tetragonal Zr<sub>3</sub>S in #82, sulfur–zirconium anti-site defect pair, charge: 0 by ML-DFT (r2SCAN) => energy to exchange two nearby atoms 3.04 eV